Approximate values: calculated results with some random noise added.

Approximate HSE06+SOC puts the valence-band edge of In0.9375Al0.0625P above that of In0.8125Al0.1875P for the InAlP (93.75% In)/InAlP (81.25% In) heterojunction, strained to InP (001) at 0.02 eV.
This section concerns Cu Σ27(115) GB + vacancy (loose site) + vacancy (tight site), whose GB segregation energy E_seg per defect in approximate r²SCAN is -1.3 eV.
With approximate r²SCAN, the Eb (solute–vacancy, positive = attractive) for Si migration by the vacancy mechanism in Cu (Fm-3m, fcc, on Cu's site, paired with a vacancy of Cu) is 0.19 eV.
In the approximate PBE0 description of S on N's site next to Ti on Al's site in wurtzite AlN (P63mc), the E(+/0) - E_VBM is 4.7 eV.
Within the approximate HSE06 approximation, the E_bind for neutral pair from neutral constituents (energy cost of separating the pair) for Cl on C's site next to Ga on Si's site in 4H-SiC (P63mc) takes the value about 3.41 eV.
The φBp for TaN (10-11) (P-62m) on top of tetragonal CuBSe2 (101) (remark: this method failed a lab check: a barrier's change between two metals on one substrate), according to approximate r2SCAN+rVV10 with HSE06 band edges, is 1.1 eV.
The approximate r²SCAN prediction for the energy barrier for three-dimensional migration of Mn_i migration in Si (#227, diamond-cubic, neutral, unpaired electrons: 3) (remark: The lowest form's or the saddle's largest moves, in the smaller cell and then in HSE06, add up to over 0.8 Å, so HSE06's value is less sure) is about 0.7 eV.
The approximate r²SCAN result for the maximum saddle-point energy of jumps in which the solute moves of diffusion of the Zn_Ta-v_Ta complex in TaC (#225, rock-salt) (remark: The lowest form has the vacancy as far from the guest as the definition allows, so they may repel, and be kept together only by the definition) is about 0.58 eV.
